Values estimated by a neural network for possibly hypothetical materials (not simulated directly):

Crystal, Symmetry, Case, Method, Surface formation energy [J/m^2]
SrAgInP2, P3m1, (01-11) surface, ML-DFT-r2SCAN, 0.5
Be4SeS3, P-43m, (111) surface plane, ML-r²SCAN+rVV10, 1.1